Approximate values from a learned model for real and hypothetical materials.

Calculations on Zr75W16Ti9 glass with ML-r2SCAN meta-GGA (remark: a learned potential made the glass) yield a density of 7.91 g/cm³.
With ML-HSE06 hybrid DFT, we obtain for the (101) surface of Ba3O2(O2) (space group I4mm) (from the bulk band edges) an ionization energy of 3.79 eV.
With an ML model of a dielectric-dependent hybrid + spin-orbit coupling, we obtain for the SrZrO3/Ba0.5Sr0.5Zr0.25Sn0.75O3 interface, coherently strained to (001)-oriented KTaO3 (remark: this method failed a lab check) an electron barrier from the first layer into the second of -0.72 eV.
With ML-r2SCAN meta-GGA, we obtain for Sc3Pb on amorphous Al2O3 (remark: a learned potential made the glass; this method failed a lab check) an effective work function of 3.42 eV.
With ML-r2SCAN+rVV10, we obtain for orthorhombic Sn7PbO16 (space group Cmmm, No. 65) a formation energy of -1.83 eV/atom.
With ML-r2SCAN meta-GGA, we obtain for orthorhombic AgBF4 (space group Pnma, No. 62) an estimated band gap of 3.61 eV.
With ML-HSE06 hybrid DFT, we obtain for rhombohedral Ba6YScB6O18 (space group R-3, No. 148) an electronic permittivity of 3.11.
With ML-r2SCAN+rVV10, we obtain for MgAl2Te4 (space group I-4) (remark: without LO-TO splitting) a highest zone-center phonon frequency of 335 cm-1.
Calculations on the (112) surface of SmTe2 (space group P21/c) with ML-r2SCAN+rVV10 yield a surface energy of 0.63 J/m2.
With ML-r2SCAN+rVV10 with HSE06 band edges, we obtain for Ca2ZnN2 (110) (I4/mmm) on a ZnO (100) (F-43m) substrate a valence offset (film less substrate) of 1.34 eV.
With ML-r2SCAN meta-GGA, we obtain for Ti3Lu in contact with a-SiO2 (remark: a learned potential made the glass) a unrelaxed work of separation of 3.34 J/m².
Calculations on amorphous Si53La30Ta17 oxide with ML-r2SCAN with HSE06's shift (remark: a learned potential made the glass; this method failed a lab check) yield an estimated Tauc gap of 5.58 eV.
With ML-r2SCAN meta-GGA, we obtain for La2Rh4AuSn3 (space group P-4m2) a plasma frequency of 3.38 eV.
With ML-r2SCAN meta-GGA, we obtain for amorphous (HfO2)0.77(MgO)0.23 (remark: a learned potential made the glass) a static dielectric constant of 17.9.
With ML-r2SCAN with HSE06 band edges, we obtain for Tb on Ca's site in Ca2PdO4 (space group Pbam) (remark: further charges may be stable; 4f levels left out) a transition level above valence band (+1/0) of 1.71 eV.
Calculations on a (100)-oriented surface of tetragonal CdBeGe2P4 (space group I-4, No. 82) with ML-r2SCAN meta-GGA yield a surface energy of 0.82 J/m2.
Calculations on a (010)-oriented surface of orthorhombic UFr2F6 (space group Cmcm, No. 63) (from the bulk band edges) with ML-r2SCAN+U yield an ionization energy of 3.93 eV.
Calculations on crystalline Nb3ZrN4 in contact with a-ZrO2 with ML-r2SCAN meta-GGA (remark: a learned potential made the glass) yield a unrelaxed work of separation of 2.32 J/m².
Calculations on C15H15Hf (space group P63/m) with ML-HSE06 hybrid DFT yield an estimated band gap of 2.03 eV.
With ML-r2SCAN+rVV10, we obtain for the (001) surface of Mg3BeS4 (space group I-42m) an ionization energy of 6.44 eV.
Calculations on BaCaAsF (space group P4/nmm) with ML-r2SCAN meta-GGA yield a mean electron effective mass of 0.56 m_e.
With ML-r2SCAN meta-GGA, we obtain for triclinic Co2Ga3MgSi3N9 (space group P-1, No. 2) a formation energy of -0.78 eV/atom.
With ML-r2SCAN meta-GGA, we obtain for amorphous Pd76P12B12 (remark: a learned potential made the glass) a density of 8.72 g/cm³.
With ML-r2SCAN meta-GGA, we obtain for a (10-10)-oriented surface of rhombohedral Cd2AlLi6 (space group R-3m, No. 166) a work function of 3.06 eV.